At the ML-r²SCAN level, Ga5In6La14Ba [C2/m] shows a plasma frequency of 1.4 eV.